Machine-learning estimates, not calculations

formula  method  remark  result
Y$_{2}$Ti$_{2}$O$_{7}$(110) [Fd-3m] covered by SiO$_{2}$(100) [I-42d]  estimated r2SCAN+rVV10  -  interface separation energy 1.87 J m-2
SrWO$_{4}$(112) [I4$_{1}$/a] covered by Co$_{2}$Si(100) [Pnma]  estimated r2SCAN+rVV10  this method failed a lab check: work of separation  interface separation energy 1.38 J m-2
Bi$_{2}$Te$_{3}$(0001) [R-3m] covered by YI$_{3}$(0001) [R-3]  estimated r2SCAN+rVV10  -  interface separation energy 0.22 J m-2
Pt(001)/N-terminated Ta$_{2}$N(−12−11) stack  estimated r2SCAN+rVV10  this method has passed no lab check, and failed one on pairs that react  work of interfacial separation per unit area 4.5 J m-2